Surrogate-model predictions

[ML-predicted hybrid DFT (HSE06)] wurtzite GaN (P63mc), Sn on Ga's site next to interstitial O (remark: shallow levels aren't counted): (1+/1−) CTL above the VBM = 2.06 eV
[ML-predicted hybrid DFT (HSE06)] rhombohedral perovskite AlLaO3, Ni–Sc defect pair (Ni(Al)–Sc(Al)) (remark: shallow levels aren't counted): (3+/2+) CTL above the VBM = 0.05 eV
[surrogate hybrid DFT (HSE06)] alpha-quartz SiO2 (P3221), Ge on Si's site next to Na on Si's site (remark: shallow levels aren't counted): (2−/3−) CTL above the VBM = 4.03 eV
[ML-predicted hybrid DFT (HSE06)] monoclinic ZrO2, C–K defect pair (C(O)–K(i)) (remark: shallow levels aren't counted): (3+/1+) CTL above the VBM = 2.74 eV
[estimated hybrid DFT (HSE06)] diamond-cubic Ge (Fd-3m), Bi–vacancy defect pair (Bi(Ge)–V(Ge)) (remark: shallow levels aren't counted): (0/1−) CTL above the VBM = 0.18 eV
[ML-hybrid DFT (HSE06)] hexagonal La2O3 (P-3m1), Re–Sb defect pair (Re(La)–Sb(La)) (remark: shallow levels aren't counted): (4+/2+) CTL above the VBM = 2.69 eV
[ML-predicted hybrid DFT (HSE06)] wurtzite AlN, Fe–Fe defect pair (Fe(Al)–Fe(Al)) (remark: shallow levels aren't counted): (1+/0) CTL above the VBM = 0.33 eV
[ML-hybrid DFT (HSE06)] molybdenite (MoS2) (P6_3/mmc), As–Fe defect pair (As(Mo)–Fe(i)) (remark: shallow levels aren't counted): (1+/0) CTL above the VBM = 0.95 eV
[ML-estimated hybrid DFT (HSE06)] CuAu-I ordered In0.5Ga0.5As, Sr–vacancy defect pair (Sr(Ga)–V(In)), compositionally ordered alloy (remark: shallow levels aren't counted): (1−/2−) CTL above the VBM = 0.53 eV
[ML-predicted hybrid DFT (HSE06)] Cu2O (Pn-3m), Na on Cu's site next to Ta on Cu's site (remark: shallow levels aren't counted): (1+/0) CTL above the VBM = 1.69 eV
[estimated hybrid DFT (HSE06)] sinoite (Si2N2O), C–Fe defect pair (C(i)–Fe(i)) (remark: shallow levels aren't counted): (1−/2−) CTL above the VBM = 5.39 eV
[ML-estimated hybrid DFT (HSE06)] zinc-blende GaSb (F-43m), Ag on Ga's site next to interstitial Ni (remark: shallow levels aren't counted): (0/1−) CTL above the VBM = 0.16 eV
[estimated hybrid DFT (HSE06)] α-Al2O3, Ba–Fe defect pair (Ba(Al)–Fe(Al)) (remark: shallow levels aren't counted): (0/1−) CTL above the VBM = 2 eV
[surrogate hybrid DFT (HSE06)] β-Ga2O3, Cu–Ni defect pair (Cu(i)–Ni(i)) (remark: shallow levels aren't counted): (2+/1+) CTL above the VBM = 2.84 eV
[surrogate hybrid DFT (HSE06)] alpha-quartz GeO2 (P3_121), S–vacancy defect pair (S(O)–V(O)) (remark: shallow levels aren't counted): (2+/0) CTL above the VBM = 2.66 eV
[ML-predicted hybrid DFT (HSE06)] zinc-blende GaP, K–O defect pair (K(Ga)–O(P)) (remark: shallow levels aren't counted): (0/1−) CTL above the VBM = 0.49 eV
[estimated hybrid DFT (HSE06)] cubic CdTe, Cl–Ni defect pair (Cl(i)–Ni(i)) (remark: shallow levels aren't counted): (1+/0) CTL above the VBM = 0.64 eV
[surrogate hybrid DFT (HSE06)] ferroelectric orthorhombic HfO2, Mg–Fe defect pair (Mg(Hf)–Fe(i)) (remark: shallow levels aren't counted): (2−/4−) CTL above the VBM = 5.74 eV
[ML-hybrid DFT (HSE06)] zinc-blende InP (F-43m), Re on In's site next to interstitial vanadium (V, which isn't a vacancy) (remark: shallow levels aren't counted): (3+/2+) CTL above the VBM = 0.38 eV
[ML-hybrid DFT (HSE06)] wurtzite ZnO (P63mc), Fe on Zn's site next to interstitial H (remark: shallow levels aren't counted): (2+/1+) CTL above the VBM = 1.03 eV
[estimated hybrid DFT (HSE06)] 2H-WSe2, Ag–P defect pair (Ag(W)–P(Se)) (remark: shallow levels aren't counted): (0/1−) CTL above the VBM = 0.54 eV
[estimated hybrid DFT (HSE06)] zinc-blende SiGe (F-43m), S on Ge's site next to Si on Ge's site, an ordered alloy (remark: shallow levels aren't counted): (1+/0) CTL above the VBM = 0.62 eV
[estimated hybrid DFT (HSE06)] 4H-SiC (P6_3mc), Cl–Be defect pair (Cl(C)–Be(i)) (remark: shallow levels aren't counted): (2+/1+) CTL above the VBM = 1.89 eV
[estimated hybrid DFT (HSE06)] MgO (Fm-3m), As on Mg's site next to interstitial F (remark: shallow levels aren't counted): (1+/0) CTL above the VBM = 2.98 eV
[surrogate hybrid DFT (HSE06)] c-In2O3, Ga–Ni defect pair (Ga(In)–Ni(i)) (remark: shallow levels aren't counted): (2+/1+) CTL above the VBM = 2.11 eV
[ML-estimated hybrid DFT (HSE06)] cubic Sc2O3 (Ia-3), Ga on Sc's site next to interstitial N (remark: shallow levels aren't counted): (3+/2+) CTL above the VBM = 0.95 eV
[ML-predicted hybrid DFT (HSE06)] monoclinic ZnGaInO4 (P2/m), Mg–Sr defect pair (Mg(Ga)–Sr(Zn)), compositionally ordered alloy (remark: shallow levels aren't counted): (0/1−) CTL above the VBM = 0.63 eV
[ML-hybrid DFT (HSE06)] rutile SnO2, Cl–Si defect pair (Cl(O)–Si(O)) (remark: shallow levels aren't counted): (7+/5+) CTL above the VBM = 0.81 eV
[ML-predicted hybrid DFT (HSE06)] β-Si3N4, O–Zr defect pair (O(N)–Zr(Si)) (remark: shallow levels aren't counted): (1+/1−) CTL above the VBM = 3.73 eV
[surrogate hybrid DFT (HSE06)] alpha-SnO, As–vacancy defect pair (As(O)–V(Sn)) (remark: shallow levels aren't counted): (0/1−) CTL above the VBM = 0.35 eV
[ML-predicted hybrid DFT (HSE06)] wurtzite BeO (P63mc), vacancy of Be next to interstitial Cl (remark: shallow levels aren't counted): (2+/1+) CTL above the VBM = 0.31 eV
[ML-hybrid DFT (HSE06)] hexagonal boron nitride, Zn at the B position complexed with Ga at the N position (remark: shallow levels aren't counted): (2−/3−) CTL above the VBM = 5.25 eV